Ag$_{2}$HgSiTe$_{3}$Se in Cm, (310)-oriented surface; ML-BEEF-vdW, on RPBE's structures; HCOO adsorption energy (BEEF-vdW): -1.0 eV
Li$_{2}$V$_{4}$O$_{11}$ in P$\bar{1}$, (011)-oriented surface; ML-r²SCAN+U+rVV10; E$_{vac}$ − E$_{VBM}$: 8.3 eV
ScBeInHgTe4 in P-1, at 300 K; ML-r²SCAN+rVV10; κ$_{L}$ (isotopically pure): 0.6 W/(m K)
Si$_{0.9}$B$_{0.1}$O$_{1.95}$/1L-MoSe$_{2}$ gate stack; ML-r²SCAN with hybrid band edges (remark: a learned potential made the glass; this method failed a lab check); ΔE$_{c}$ (Si$_{0.9}$B$_{0.1}$O$_{1.95}$ relative to MoSe$_{2}$): 2.8 eV
scheelite gadolinium orthovanadate; ML-r2SCAN (remark: without LO-TO splitting); highest Γ-point phonon frequency: 855 cm-1
Mg$_{32}$ZnS$_{30}$O$_{3}$ in P2$_{1}$; ML-r2SCAN; ε$_{s}$: 7
Bi$_{12}$RuO$_{20}$ in I23, (110)-oriented surface; ML-r2SCAN; E$_{vac}$ − E$_{VBM}$: 4.0 eV
amorphous Al55Ti27Hf18 oxide; ML-r²SCAN+rVV10 (remark: a learned potential made the glass); dens.: 4.8 g cm⁻³